Values estimated by a neural network for materials that may not exist (not simulated directly)

[ML-r2SCAN meta-GGA] HoSc7Se2 (Pma2): interband imaginary permittivity ε″ at 1.25 eV = 22.7